Surrogate-model predictions for possibly hypothetical materials (not simulated directly).

## AlGa3O6 (P-1), O self-interstitial
an ML model of the study of a defect (r²SCAN, against HSE06's band edges) results
remark: further charges may be stable
ΔEf of the defect at midgap under optimal growth conditions for its formation: 3.4 eV

## SrZr2N2S2 (Immm), N-on-Sr antisite defect, growth conditions giving the lowest defect formation energy
ML-r²SCAN with HSE06 band edges results
remark: further charges may be stable
ΔHf (EF = E_VBM + Eg/2): 4.3 eV